Estimates from a network trained on simulations for real and hypothetical materials:

crystal; symmetry; functional; remark; result
Hf3Rh on amorphous Al2O3; -; ML-DFT (r2SCAN); a learned potential made the glass; unrelaxed work of separation 3.57 J/m²
Li5NbO4; C2/c; ML-HSE06+D3; -; static dielectric constant 13.3
amorphous Sr21Sb25Se54; -; ML-DFT (r2SCAN); a learned potential made the glass; static dielectric constant 22.7
LaMgCrSnO6; Pc; ML-r2SCAN+U and HSE06; -; static dielectric constant 17.4